Properties predicted by machine learning (not simulated directly)

We ran ML-r2SCAN+rVV10 with HSE06 band edges on the Mg(0001)–α-cristobalite-structured SiO2(001) interface and found that its Φ_Bn is 2.45 eV.

We ran ML-r²SCAN on CaLa2Ge (space group P2) and found that its ħω_p is 1.31 eV.

We ran ML-r²SCAN on Sc8GeS4 (space group I4/m) and found that its ħω_p is 2.03 eV.

When the KNbO3–PbTiO3 heterointerface on a (001) CaTiO3 substrate is calculated with an ML model of a dielectric-dependent hybrid with spin–orbit coupling (remark: this method failed a lab check), the valence band discontinuity ΔE_v (positive if higher in KNbO3) is -1.36 eV.

When MoP(10-11)/CaHCl(001) is calculated with ML-r2SCAN+rVV10 with HSE06 band edges (remark: this method failed a lab check), the Φ_Bn is 1.57 eV.

When cesium zinc trifluoride (CsZnF3) (space group R3c) is calculated with ML-r²SCAN, the high-frequency relative permittivity is 2.49.

When 2L-AlTe is calculated with ML-r2SCAN+rVV10 (remark: this method failed a lab check), the interlayer separation energy is 0.215 J/m².

We ran ML-r²SCAN on ZrO2 covered by crystalline CrYN2, with 7 interfacial O atoms per nm² (remark: a learned potential made the glass) and found that its rigid work of separation is 3.58 J/m².

When Pd5Te8 (space group P4/mbm) is calculated with ML-r²SCAN, the ħω_p is 3.24 eV.

When magnesium chromate (MgCrO4) (space group I41/a) is calculated with ML-r²SCAN, the static dielectric constant ε_0 is 13.8.

We ran ML-r2SCAN+rVV10 on Pb(001) on NaCl(001) (rock salt structure) (remark: this method failed a lab check) and found that its work of separation (WoS) is 0.22 J/m².

When CaScAl2Zn6CuIr (space group P4mm) is calculated with ML-r²SCAN, the ħω_p is 4.61 eV.

We ran ML-r²SCAN on Ti3Si2Ir2Rh3Au5 (space group I4mm) and found that its G-modulus is 65 GPa.

When a Zr3O(0001)/Th2N2Te(101) stack is calculated with ML-r2SCAN+rVV10 (remark: this method failed a lab check), the work of interfacial separation is 1.91 J/m².

We ran ML-r2SCAN+rVV10 on BL La2GeCl2 (SG #166) (remark: this method failed a lab check) and found that its interlayer separation energy is 0.227 J/m².

We ran ML-r2SCANh on a neutral O vacancy in AgCuVO4 (space group I-4) (O-rich) and found that its formation energy is 2.91 eV.

We ran ML-r²SCAN on the (10-10) face of Ce7Ir3 (space group P63mc) and found that its WF is 2.70 eV.

When the (102) face of LaSeS (space group P21/c) is calculated with ML-r²SCAN, the ionization potential (IP) is 4.52 eV.

We ran ML-HSE06 with spin–orbit coupling on In0.1875Ga0.8125As0.0625P0.9375/Ge on GaP(001) (remark: this method failed a lab check) and found that its valence band discontinuity ΔE_v (positive if higher in In0.1875Ga0.8125As0.0625P0.9375) is -1.12 eV.

When Hf2NbZnV4 (space group P-6m2) is calculated with ML-r²SCAN, the ΔH_f is 0.01 eV per atom.

We ran ML-r2SCAN+rVV10 with HSE06 band edges on MoSi2(110)/1L MoSSe (Se side down) (remark: this method failed a lab check) and found that its Φ_Bn is 0.65 eV.

When the PtSn4/InGaAs2(110) interface is calculated with ML-r2SCAN with HSE06 band edges (remark: this method failed a lab check), the Φ_Bn is 0.06 eV.

We ran ML-HSE06 on Y2IBr4Cl (space group P213) and found that its estimated bandgap energy is 4.79 eV.

When a hexagonal GaN(11-20)/ScPdSb(100) stack is calculated with ML-r2SCAN+rVV10 (remark: this method failed a lab check), the work of interfacial separation is 1.44 J/m².

We ran ML-r²SCAN on the (0001) face of Y4TaC5 (space group R-3m) and found that its surface formation energy is 1.32 J/m².

We ran ML-r²SCAN on LiLa2VO6 (space group C2) and found that its conduction-band effective mass is 7.2 m₀.

We ran ML-r²SCAN on O in Ag at 600 K and found that its ΔG_seg (bulk → GB) is -0.36 eV.

When CaZnPb (space group P63mc) is calculated with ML-r²SCAN, the ΔH_f is -0.48 eV per atom.

We ran ML-r2SCAN+rVV10 on amorphous 42.9Ta2O5–28.6TiO2–28.6BaO (mol%) (remark: a learned potential made the glass) and found that its formation energy per atom (E_form) is -3.19 eV per atom.

We ran ML-r²SCAN on Mg2Cr2S5 (space group P-6m2) (remark: without LO-TO splitting) and found that its highest-frequency Γ mode without LO–TO splitting is 396 1/cm.

We ran an ML model of the study of a defect (r2SCAN+rVV10, against HSE06's band edges) on substitutional vanadium on the indium site in CdInPS (space group R3m) (remark: further charges may be stable) and found that its mid-gap defect formation energy in the most favourable chemical-potential limit is 1.41 eV.

When Hf2TaV3 (space group P63/mmc) is calculated with ML-PBEsol, the bulk modulus K is 158 GPa.